* glassy Sc2O3–GeO2–MgO (24.2 mol% Sc2O3, 42.2 mol% GeO2, 33.5 mol% MgO): an ML model of a learned potential density 3.70 g/cm³
* glassy Ga2O3–Al2O3 (75 mol% Ga2O3, 25 mol% Al2O3): an ML model of a learned potential density 3.99 g/cm³